Surrogate-model predictions.

K2RbGd3Zn3Te9 [P321, No. 150] | ML-r²SCAN+rVV10 shifted to the HSE06 gap | birefringence at long wavelengths: 0.10
LaNbCo2Sn2 [Pmn21, No. 31] | ML-r²SCAN shifted to the HSE06 gap | birefringence at long wavelengths: 0.13